Learned estimates of DFT results for known or invented materials (not calculations).

Compound	Symmetry	System	Functional	Remark	Result
Al3Re on amorphous SiO2	-	-	ML-r2SCAN	a learned potential made the glass	rigid work of separation 0.90 J/m^2
amorphous B75Si13Al12 oxide	-	-	ML-r2SCAN+rVV10	a learned potential made the glass	density ρ 2.05 g cm⁻³
orthorhombic HfSn₃O₈ (110) surface	No. 31	-	an ML model of the study of adsorption in HSE06 (starting from r2SCAN's structures)	-	hydrogen adsorption energy calculated with the HSE06 hybrid functional -0.87 eV
orthorhombic RbBa₂YTe₄	No. 65	-	ML-TASK	-	estimated E_gap 2.61 eV
triclinic MgSiO₃ (magnesium metasilicate)	No. 2	-	ML-r2SCAN	-	rigidity modulus 58 GPa
orthorhombic CrO (chromium(II) oxide)	No. 44	V(Cr)⁰ defect, Cr-rich	ML-r2SCAN	-	formation energy E_f 1.04 eV
GaSb/GaAs interface, strained to GaAs (001)	-	-	ML-HSE06 + spin-orbit coupling	this method failed a lab check	conduction band offset ΔE_c (positive if lower in GaSb) -0.17 eV
Mg(NO3)2·2H2O	P21/c	-	ML-r2SCAN	-	ε(0) 4.62